The (102) facet of ZrMn2Ni9 intermetallic (space group P4/mmm, tetragonal) was studied in ML-BEEF-vdW, on RPBE's structures, where its adsorption energy of H by BEEF-vdW equals -0.66 eV.